Values estimated by a neural network for real and hypothetical materials

V$_{\mathrm{O}}$ in orthorhombic BaTiO$_{3}$ was studied in an ML model of the study of a defect (r2SCAN, against HSE06's band edges, with one trapped carrier's self-interaction removed) (remark: further charges may be stable), where its E$_{f}$(defect) at E$_{F}$ = (E$_{V}$ + E$_{C}$)/2 for the most favorable chemical potentials equals -2.58 eV. Cl$_{\mathrm{O}}$ in ZrO$_{2}$ (Fm$\bar{3}$m) (in the growth that favours it most) was studied in ML-r2SCAN with HSE06 band edges (remark: further charges may be stable), where its defect formation energy E^f for a mid-gap Fermi level equals 1.38 eV. Zn$_{\mathrm{Mg}}$ in Mg$_{6}$Zn$_{5}$Cd$_{4}$S$_{15}$ (P$\bar{1}$) (in the growth that favours it most) was studied in ML-r2SCAN+rVV10 with HSE06 band edges (remark: further charges may be stable), where its defect formation energy E^f for a mid-gap Fermi level equals -0.03 eV. Within ML-r2SCAN with HSE06 band edges, V$_{\mathrm{Cl}}$ in C$_{9}$H$_{13}$ClO$_{4}$ (P2$_{1}$) (in the growth that favours it most) (remark: further charges may be stable) is found to have a defect formation energy E^f for a mid-gap Fermi level of 1.46 eV.